Rough figures, taken from calculations and perturbed at random.

Q: What is the approximate DFT (r2SCAN) energy to move the dopant from the main interface site to the As site in the third atomic layer of GaAs for Se replacing As at the interface between Al0.5Ga0.5As and the GaAs(001) substrate (sheet concentration of 1.56×10¹⁴ atoms/cm²)? A: 0.1 eV.
We report the approximate HSE06 + SOC ΔE_seg (bulk reference) for C for Si in the film (site 2, with 2 Ti, 1 Ge and 2 Si as neighbours) at a contact of amorphous Ti0.33(Si,Ge)0.67 on Si0.5Ge0.5, sample 2 as about -0.48 eV.
In this work, the barrier height ΦBn for TiNi3 on 4H-SiC(0001) (remark: this method failed its lab check) at the approximate r2SCAN with HSE06 band edges level is 1.5 eV.
For reference, the approximate r2SCAN+rVV10 interfacial work of separation for bilayer Nb2PdS6 (remark: this method failed a lab check: work of separation) is 0.5 J m-2.
For a Cs2GeF6 (111)/InSe (0001) [P63/mmc] heterostructure, the approximate r2SCAN+rVV10 with HSE06 band edges valence band offset ΔEv (positive if lower in InSe) is about -4.1 eV.
In the case of a N_O center in bixbyite In2O3, the transition level ε(0/-) measured from the VBM from approximate DFT (r2SCAN) is 1.25 eV.
If you need the migration barrier for 3D percolation for vanadium migration by the vacancy mechanism in TaC (Fm-3m, rock-salt, on Ta's site, paired with a vacancy of Ta) (remark: The lowest form has the vacancy as far from the guest as the definition allows, so they may repel, and be kept together only by the definition), approximate DFT (r2SCAN) gives about 4.99 eV.
The approximate DFT (r2SCAN) number for the upper limit of the migration energy for three-dimensional diffusion of Sn_i migration in rutile TiO2 (q=+4) is 1.71 eV.
What does approximate DFT (r2SCAN) give for the transition level ε(5+/3+) measured from the VBM of the S_O–Na_Zn pair in zincite (ZnO) (remark: Na_Zn–S_O(+5) can rearrange into a lower defect; the host may rearrange around Na_Zn–S_O(+5); Na_Zn–S_O(+5) may not be converged)? about -0.7 eV.
In approximate DFT (r2SCAN), the bulk-to-interface segregation energy ΔE_seg (Al0.25Ga0.75As bulk reference) associated with a substitutional Cd impurity (Al or Ga site) at the Al0.25Ga0.75As/GaAs(001) interface (sheet concentration of 1.56×10¹⁴ atoms/cm²) is 0.0 eV.
Q: What is the approximate hybrid DFT (HSE06) Eb for neutral defects (positive if bound) for the v_O–Ge_Y pair in cubic Y2O3? A: about 2.35 eV.
Evaluating the ΔEm for migration in the (0 0 1) plane for C_i migration in rhombohedral YOF (q=+4) (remark: In r2SCAN a form with the displaced host atom further from the guest, or the host further rearranged, lies up to 0.2 eV below the lowest compact form; In r2SCAN the search met a form with two or more host atoms on other elements' sites, 1.8 eV under the path's top) with approximate hybrid DFT (HSE06) gives 0.95 eV.
The approximate HSE06 + SOC functional places the conduction band offset ΔEc (positive if lower in MgTe) for the junction between MgTe and Cd0.125Mg0.875Te on CdTe(001) at -0.06 eV.
This section concerns Si0.75Ge0.25 on (001) Si with N substitution for either Ge or Si at the interface (sheet concentration of 1.69×10¹⁴ atoms/cm²) (remark: another sort of site lies lower; the alloy is an ordered stand-in; a nearly equal site gives another shift), whose dopant energy difference (Si0.75Ge0.25 interior minus Si interior) in approximate hybrid DFT (HSE06) is -0.10 eV.
Next is a film of MnPt (001) on TiAlN2 (001) [rock salt (100)], where approximate r2SCAN+rVV10 puts the separation work at about 2.9 J m-2.
The value we adopt for the approximate HSE06 (Ansatz, on a learned potential's structure, coarse mesh) segregation energy normalized by the number of defects of a Σ11(113) GB in Cu with interstitial S (site 2) and substitutional O (compressed site) in a 2× supercell is -1.1 eV.
As for the v_O–C_Si pair in quartz (SiO2) (P3221) (remark: C_Si–v_O(0) may not be converged; C_Si–v_O(0) has rearranged away from the named sites), the Eb for C_Si^0 + v_O^0 ⇌ (C_Si–v_O)^0 (positive if bound) with approximate PBE0 comes out at 0.62 eV.
